Predictions of a model fitted to DFT for real and hypothetical materials:

- AgGa6Al (P-1): ML-r2SCAN meta-GGA percentage of solar radiation absorbed by an opaque slab 18.7 %
- Ca3Hf2Si (C2/c): ML-r2SCAN meta-GGA percentage of solar radiation absorbed by an opaque slab 47.8 %
- CaCu6Si2 (P4/mmm): ML-r2SCAN meta-GGA percentage of solar radiation absorbed by an opaque slab 33.3 %
- ordered Ta5Se0.5S1.5 (P4mm): ML-r²SCAN+rVV10 percentage of solar radiation absorbed by an opaque slab 42.6 %
- La6BaGa (I4/mmm): ML-r2SCAN meta-GGA percentage of solar radiation absorbed by an opaque slab 32.8 %
- FeCu2Se6 (C2/m): ML-r²SCAN+rVV10 percentage of solar radiation absorbed by an opaque slab 47.9 %
- Sr3Au4Ga2 (C2/m): ML-r2SCAN meta-GGA percentage of solar radiation absorbed by an opaque slab 38.5 %
- BaSr2LiLa2 (P4/mmm): ML-r²SCAN+rVV10 percentage of solar radiation absorbed by an opaque slab 37.9 %
- In5Ga6Au6C5 (Cmmm): ML-r2SCAN meta-GGA percentage of solar radiation absorbed by an opaque slab 34.8 %
- La4BaBi2 (R-3m): ML-r²SCAN+rVV10 percentage of solar radiation absorbed by an opaque slab 50.3 %
- Hf2Al3Si (P63/mmc): ML-r2SCAN meta-GGA percentage of solar radiation absorbed by an opaque slab 39.4 %
- La4B4Au5 (C2/m): ML-r2SCAN meta-GGA percentage of solar radiation absorbed by an opaque slab 44.8 %